{"compound": "Ba2AsMn2FeO9", "space_group": "No. 165", "method": "ML-r2SCAN+U", "predicted minimum direct energy gap [eV]": 1.5}
{"compound": "CsCa2Cl5", "space_group": "No. 2", "method": "ML-HSE06", "predicted minimum direct energy gap [eV]": 6.7}